Estimated by a model fitted to DFT

crystal	symmetry	system	functional	remark	result
rutile GeO2	-	Sn on the Ge site next to Ta at a Ge site	surrogate HSE06	-	binding energy (Fermi level at the conduction band's bottom) 0.03 eV
InGaZnO4	P2/m	Sb in place of one Ga atom paired with a Li interstitial, an ordered alloy	ML-predicted HSE06	shallow levels aren't counted	transition level above valence band (+3/+1) 2.91 eV
wurtzite GaN	P63mc	1NN complex of the Cl-on-N substitution with a single F interstitial	ML-HSE06	-	binding energy evaluated at the conduction band's bottom 1.09 eV
ZrSiO4	I41/amd	nearest-neighbour configuration of the Mg_Zr substitutional defect and the P-on-Zr substitution	estimated HSE06	shallow levels aren't counted	+2/+1 charge-state transition energy above the VBM 0.22 eV
Si	Fd-3m	migration of interstitial Ga, diamond-cubic, charge 0	ML-r2SCAN	-	migration energy 1.2 eV
bixbyite Y2O3	-	nearest-neighbor pair of a Ga_O substitution and fluorine on the oxygen site	estimated HSE06	-	energy lowering upon pairing, F_O(+1) + Ga_O(-1) → F_O–Ga_O(0) 0.79 eV
zinc-blende CdTe	-	Te vacancy paired with F at a site normally held by Te at nearest-neighbour distance	ML-predicted HSE06	-	binding energy (positive if they attract) (Fermi level at the conduction band's bottom) 0.48 eV
germanium	-	nearest-neighbor pair of an extra, interstitial C atom and S replacing a Ge atom	estimated HSE06	shallow levels aren't counted	+1/0 ionization level above the VBM 0.01 eV
corundum (Al2O3)	-	Si on Al's site next to Sn on Al's site	estimated HSE06	-	charge-conserving binding energy for Si_Al(+1) + Sn_Al(+1) → Si_Al–Sn_Al(+2) -0.4 eV
WS2	P63/mmc	interstitial fluorine diffusion, bulk 2H, charge +1	ML-predicted r2SCAN	-	migration enthalpy 1.26 eV
monoclinic HfO2	-	complex of Re substituting for Hf and a Cr_i interstitial	ML-predicted HSE06	shallow levels aren't counted	+3/+2 charge-state transition energy above the VBM 2.56 eV
zinc-blende GaAs	-	F at an interstitial site immediately neighbouring an extra Li atom between lattice sites	estimated HSE06	-	binding energy associated with F_i(-1) + Li_i(+1) → F_i–Li_i(0) 0.55 eV
zinc-blende InP	-	carbon substituting for phosphorus paired with iron replacing an indium atom	ML-predicted HSE06	-	binding energy of the complex formed via C_P(-1) + Fe_In(0) + h⁺ → C_P–Fe_In(0) 0.22 eV
zinc-blende SiGe	-	complex of a S_Ge substitution and silicon on the germanium site, an ordered alloy	ML-predicted HSE06	-	binding energy for S_Ge(+1) + Si_Ge(0) → S_Ge–Si_Ge(+1) 0.11 eV
β-Si3N4	P63/m	Y on Si's site next to a vacancy of Si	ML-HSE06	-	binding energy associated with Y_Si(0) + v_Si(0) → Y_Si–v_Si(0) 2.53 eV
zinc-blende ZnTe	-	nearest-neighbor pair of a Sn atom occupying a Zn site and Al replacing a Zn atom	estimated HSE06	-	pair binding energy (Al_Zn(+1) + Sn_Zn(0) → Al_Zn–Sn_Zn(+1)) 0.19 eV
bixbyite In2O3	-	nearest-neighbour configuration of Ni at an interstitial site and Ti at a site normally held by In	ML-HSE06	-	neutral-state association energy 0.19 eV
WSe2	-	Ru_i with charge +1, bulk 2H	ML-HSE06	-	kinetic barrier to long-range diffusion 1.35 eV
hexagonal La2O3	-	complex of substitutional Ga on the O site and substitutional Y on the La site at nearest-neighbour separation	estimated HSE06	shallow levels aren't counted	(-1/-2) level measured from the valence band maximum 4.24 eV
sinoite (Si2N2O)	-	substitutional C on the N site adjacent to Be on the Si sublattice	ML-estimated HSE06	shallow levels aren't counted	position of the +2/+1 level above the VBM 0.9 eV
h-BN	P63/mmc	Mg_B-C_i pair	ML-estimated HSE06	-	binding energy (positive if they attract) (between neutral defects) 2.68 eV
BeO	-	interstitial S atoms in charge state 0, wurtzite	estimated HSE06	-	migration energy 1.57 eV
monoclinic Ga2O3	-	Be interstitial paired with Cl at an interstitial site at nearest-neighbour distance	surrogate HSE06	-	binding energy (positive if they attract) (Be_i(+2) + Cl_i(+1) → Be_i–Cl_i(+3)) -0.37 eV
anatase (TiO2)	-	nearest-neighbour pair of a single I atom replacing O and Na occupying one Ti site	ML-predicted HSE06	shallow levels aren't counted	+4/+2 level relative to the VBM 1.01 eV
4H-SiC	-	Al_C-Ti_C pair	ML-HSE06	shallow levels aren't counted	+2/+1 thermodynamic level (from VBM) 0.63 eV
rutile SnO2	-	nearest-neighbor pair of Fe on the Sn site and an Al_Sn substitution	estimated HSE06	-	equilibrium binding energy at mid-gap 0.15 eV
B4 ZnO	-	Cl substituting for O and Y substituting for Zn on neighbouring sites	estimated HSE06	-	binding energy (positive if they attract) (between neutral defects) -0.66 eV
zinc-blende AlAs	-	Si(i) carrying total charge +2	surrogate HSE06	-	migration barrier 1.21 eV
zinc-blende ZnS	F-43m	single Ta atom replacing Zn immediately neighbouring Ga at a site normally held by S	estimated HSE06	-	binding energy when E_F lies at mid-gap 1.12 eV
wurtzite AlN	P63mc	Ba on the Al sublattice and the La_Al substitutional defect side by side	ML-estimated HSE06	shallow levels aren't counted	distance of the +1/0 level below the conduction band 4.47 eV
zinc-blende GaP	-	Mg on Ga's site next to O on P's site	ML-HSE06	-	energy lowering upon pairing, Mg_Ga(-1) + O_P(-1) → Mg_Ga–O_P(-2) 0.51 eV
rhombohedral LaAlO3	-	Mg_La-Na_La complex	ML-estimated HSE06	-	binding energy (positive if they attract) (between neutral defects) 0.9 eV